ML estimates for real and hypothetical materials.

ML-DFT (r2SCAN) run on La6Au5Ge in Cmmm, neutral missing La atom, lanthanum-rich environment finished: defect formation energy = 1.96 eV
ML-r2SCAN+rVV10 with HSE06 band edges run on cubic Th(110)/tetragonal Ba3SiO5(112) stack (remark: this method failed a lab check) finished: electron barrier = 1.54 eV
an ML model of a dielectric-dependent hybrid + SOC run on PbZr0.5Hf0.5O3/KTaO3 on Ba0.5Pb0.5Hf0.25Sn0.75O3(001) (remark: this method failed a lab check) finished: electron barrier from the first layer into the second = -0.68 eV
ML-DFT (r2SCAN) run on RaLaAgO3 in P21/m finished: hole mass = 3.5 m_e
ML-DFT (r2SCAN) run on Ca5Sb3 on O-terminated diamond(110) finished: interface energy = -1.65 J/m²
ML-DFT (r2SCAN) run on TaNi3 in I4/mmm finished: phonon-limited resistivity at 300 K = 9.4 μΩ cm
ML-r2SCAN+rVV10 run on cubic Cr(110)/cubic LaNi2(100) interface, fit 4 (remark: this method failed a lab check) finished: work of separation = 3.23 J/m²
ML-DFT (r2SCAN) run on Ca2Pt15Pd2 in R-3m finished: plasma frequency = 3.77 eV
ML-DFT (r2SCAN) run on Cd2Al2S5 in P-3m1 finished: shear modulus = 16.6 GPa
ML-DFT (r2SCAN) run on Yb2Ge in P63/m finished: energy of formation = -0.69 eV/atom
ML-hybrid DFT (HSE06) run on amorphous As26Sb19Se50S5 (remark: a learned potential made the glass) finished: estimated gap without tail states = 2.01 eV
ML-hybrid DFT (HSE06) run on ScFeH5 in Immm finished: estimated band gap = 2.40 eV
ML-r2SCAN+rVV10 run on cubic FeSi(100)/tetragonal SrTiN2(001) interface (remark: this method failed a lab check) finished: work of separation = 1.72 J/m²
ML-DFT (r2SCAN) run on glassy Sn0.46In0.39Zn0.15Ox (remark: a learned potential made the glass) finished: static dielectric constant = 15.4
ML-DFT (r2SCAN) run on LiCd2InS4 in I-42m finished: hole mass = 1.02 m_e
ML-r2SCAN+rVV10 run on I4/mcm CuAl2(101) on Fm-3m RbH(110) (remark: this method failed a lab check) finished: work of separation = 0.97 J/m²
ML-r2SCAN+rVV10 run on Sr3Bi8ZnO24 in P-31m (remark: without LO-TO splitting) finished: top optical phonon = 621 cm-1
ML-r2SCAN+rVV10 run on CaSrZrNbO6 (3 1 1) surface in F-43m finished: surface energy = 1.49 J/m2
ML-DFT (r2SCAN) run on ZrPdGe2 (0 0 1) surface in P4/nmm finished: work function = 4.66 eV
ML-DFT (r2SCAN) run on MgRe20In2B6 (1 1 0) surface in Immm finished: adsorption energy of CH3 by r2SCAN = -0.19 eV
ML-DFT (r2SCAN) run on glassy Zr0.51Si0.25S0.24 (remark: a learned potential made the glass) finished: static dielectric constant = 18.5
ML-DFT (r2SCAN) run on PdPt5 in C2/m finished: plasma frequency = 6.91 eV
ML-HSE06 + SOC run on In0.75Ga0.25As0.8125Sb0.1875/Ga0.0625Al0.9375Sb, strained to AlAs0.125Sb0.875 (001) (remark: this method failed a lab check) finished: electron barrier from the first layer into the second = 1.33 eV
ML-r2SCAN with hybrid band edges run on amorphous Nb0.8Y0.2O2.3/single-layer MoS2 (remark: a learned potential made the glass; this method failed a lab check) finished: electron barrier = 0.77 eV